Estimates, from a fitted model

ML-estimated Debye temperature [K]
Mg1 Mn1 360
Mn1 P3 Rh1 497
O1 Si2 Zr4 407
SeIr2 260
Sr2CuTe0.09W0.91O6 362
As5 La3 Ti1 278
Al2 Ce1 Si2 367
Te4.222Si0.75C0.25 147